Machine-learning estimates, not calculations

* hexagonal lanthanum oxide, La-site Be neighboring a F interstitial defect (Be$_{La}$–F$_{i}$): ML-estimated hybrid DFT (HSE06) E$_{bind}$ (positive means attraction) for Be$_{La}$′′′ + F$_{i}$′ → (Be$_{La}$-F$_{i}$)′′′′ 0.08 eV
* diamond-cubic Ge (Fd-3m), Zn on Ge's site next to interstitial O: estimated hybrid DFT (HSE06) E$_{bind}$ (positive means attraction) for Zn$_{Ge}$′′ + O$_{i}^{×}$ + h⁺ → (Zn$_{Ge}$-O$_{i}$)′ 0.13 eV
* molybdenite (molybdenum disulfide) (P6$_3$/mmc), S-site As neighboring a Mn interstitial defect (As$_{S}$–Mn$_{i}$): surrogate hybrid DFT (HSE06) (remark: shallow levels aren't counted) donor ionization energy (0/+1) 0.22 eV
* α-Al2O3 (R-3c), La on Al's site next to interstitial Li: surrogate hybrid DFT (HSE06) (remark: shallow levels aren't counted) transition level (−1/+1) above E$_v$ 7.39 eV
* silicon, Ag–vacancy pair (AgSi–VSi): surrogate hybrid DFT (HSE06) E$_{bind}$ (positive means attraction) for p-type limit, E$_F$ = E$_v$ 2.77 eV
* gallium nitride, N-site O neighboring a Cu interstitial defect (O$_{N}$–Cu$_{i}$): ML-estimated hybrid DFT (HSE06) E$_{bind}$ (positive means attraction) for neutral defects 1.18 eV
* α-quartz SiO2 (P3221), Ga on Si's site next to Na on Si's site: surrogate hybrid DFT (HSE06) E$_{bind}$ (positive means attraction) for n-type limit, E$_F$ = E$_c$ -2.19 eV
* wurtzite ZnO (P63mc), Sb on Zn's site next to Y on Zn's site: ML-predicted hybrid DFT (HSE06) E$_{bind}$ (positive means attraction) for neutral defects -0.14 eV
* orthorhombic hafnium oxide (Pca2$_1$), antisite O on the Hf sublattice neighboring a missing Hf atom (OHf–VHf): ML-predicted hybrid DFT (HSE06) E$_{bind}$ (positive means attraction) for O$_{Hf}^{×}$ + v$_{Hf}$′′′′ → (O$_{Hf}$-v$_{Hf}$)′′′′ 1.02 eV
* c-boron nitride, B-site As neighboring B-site Be (AsB–BeB): ML-predicted hybrid DFT (HSE06) E$_{bind}$ (positive means attraction) for As$_{B}^{••}$ + Be$_{B}$′ → (As$_{B}$-Be$_{B}$)$^{•}$ 1.46 eV
* indium phosphide, P-site S neighboring a Fe interstitial defect (S$_{P}$–Fe$_{i}$): estimated hybrid DFT (HSE06) (remark: shallow levels aren't counted) double donor level (+1/+2) above E$_v$ 0.53 eV
* monoclinic ordered Hf$_{0.5}$Zr$_{0.5}$O$_2$ (Pc), Hf-site Al neighboring Zr-site Ta (AlHf–TaZr), modeled as an ordered alloy: estimated hybrid DFT (HSE06) (remark: shallow levels aren't counted) acceptor ionization energy (−1/0) 4.96 eV
* TiO2 (P42/mnm), Pd migration by the interstitial mechanism, rutile, charge +4: ML-predicted DFT (r2SCAN) migration barrier 1.36 eV
* bixbyite scandium oxide (Ia$\bar{3}$), Be diffusing interstitially, +2 charge state: ML-estimated hybrid DFT (HSE06) migration barrier 1.94 eV
* beta-silicon carbide, Fe interstitial defect neighboring a Ni interstitial defect (Fe$_{i}$–Ni$_{i}$): estimated hybrid DFT (HSE06) E$_{bind}$ (positive means attraction) for Fe$_{i}^{×}$ + Ni$_{i}^{×}$ → (Fe$_{i}$-Ni$_{i}$)$^{×}$ 0.51 eV
* zinc-blende boron arsenide, B-site Ca neighboring B-site Sc (CaB–ScB): estimated hybrid DFT (HSE06) (remark: shallow levels aren't counted) donor level (0/+1) above E$_v$ 0.39 eV
* fluorite ceria, O-site F neighboring a C interstitial defect (F$_{O}$–C$_{i}$): ML-estimated hybrid DFT (HSE06) E$_{bind}$ (positive means attraction) for neutral defects 0.96 eV
* β-gallium oxide, Ga-site Sc neighboring Ga-site Zr (ScGa–ZrGa): ML-predicted hybrid DFT (HSE06) E$_{bind}$ (positive means attraction) for E$_F$ = E$_v$ + E$_g$/2 0.08 eV
* wurtzite beryllium oxide (P6$_3$mc), C diffusing interstitially, +4 charge state: estimated DFT (r2SCAN) migration barrier 2.65 eV
* magnesium oxide, Co interstitial defect neighboring an O interstitial (Co$_{i}$–O$_{i}$): ML-estimated hybrid DFT (HSE06) (remark: shallow levels aren't counted) double acceptor level (−2/−1) below E$_c$ 0.33 eV
* Si2N2O (Cmc21), Ag on Si's site next to Ti on Si's site: ML-predicted hybrid DFT (HSE06) (remark: shallow levels aren't counted) acceptor ionization energy (−1/0) 1.23 eV
* HfSiO4 (I41/amd), N on O's site next to Sr on Hf's site: ML-predicted hybrid DFT (HSE06) (remark: shallow levels aren't counted) acceptor ionization energy (−1/0) 2.02 eV
* β-silicon nitride, Si-site Sn neighboring Si-site Y (SnSi–YSi): surrogate hybrid DFT (HSE06) E$_{bind}$ (positive means attraction) for Sn$_{Si}$′ + Y$_{Si}$′ → (Sn$_{Si}$-Y$_{Si}$)′′ -0.33 eV
* monoclinic IGZO (P2/m), antisite Ga on the Zn sublattice neighboring Zn-site Zr (GaZn–ZrZn), modeled as an ordered alloy: surrogate hybrid DFT (HSE06) E$_{bind}$ (positive means attraction) for Ga$_{Zn}^{•}$ + Zr$_{Zn}^{••}$ → (Ga$_{Zn}$-Zr$_{Zn}$)$^{•••}$ -0.61 eV